Within ML-r2SCAN+U, Na3Li3CoO4 [P42/nmc] (at 300 K) is found to have a percentage contribution of tunneling to thermal conductivity of 26.

Within ML-r2SCAN+U and HSE06, LaTaNi21W7O46 [R-3] is found to have an αe of 53 Å³ per formula unit.

Within ML-r2SCAN, AlIr2NbSr [I-4m2] is found to have a volumetric mass density of 10 g cm⁻³.

C11H16N4O [P-1] was studied in ML-r2SCAN+rVV10 shifted to the HSE06 gap, where its estimated onset–gap separation (E_onset − E_gap) equals 0.06 eV.

Within ML-r2SCAN, AuHfP [Cmcm] is found to have a D(EF) of 0.29 per eV per atom.

Within ML-r2SCAN shifted to the HSE06 gap, GaMg2O7Sr2Tb [Ima2] is found to have a refractive index at 589 nm for light polarized along c of 1.8.

BaPtAgIn2 [P4/nmm] was studied in ML-r2SCAN, where its longitudinal sound velocity vL equals 3.1 km s⁻¹.

Within ML-r2SCAN, BeN4Si2Zn [I-4] is found to have a phonon contribution to the Helmholtz free energy (T = 100 K) of 104 meV/atom.

CuMg5Ti4 [P4/m] was studied in ML-r2SCAN, where its rms Fermi velocity ⟨v_F²⟩^(1/2) equals 2.7 ×10⁵ m/s.

As3Ba2Ca2 [C2/m] was studied in ML-r2SCAN shifted to the HSE06 gap, where its maximum theoretical PV efficiency for a 0.5-micrometer-thick absorber (direct absorption only) equals 25 %.

KRbTe2Tl2 [R3m] was studied in ML-r2SCAN+rVV10 shifted to the HSE06 gap, where its birefringence Δn at 589 nm equals 0.3.

SSeTeZr [P21/m] was studied in ML-r2SCAN+rVV10, where its elastic stiffness C33 equals 49 GPa.

BiLa7O12 [P3m1] was studied in ML-r2SCAN+rVV10, where its electron density-of-states effective mass equals 3 m0.

Within ML-r2SCAN, Fe2RhN5 [Pbam] is found to have a spin polarisation at the Fermi level of -17 %.

Within ML-r2SCAN + SOC, Cl7KRb2Sn2 [I4/mmm] is found to have a r2SCAN Eg w/ SOC of 1.4 eV.

CMg [R-3m] was studied in ML-r2SCAN, where its elastic stiffness C33 equals 211 GPa.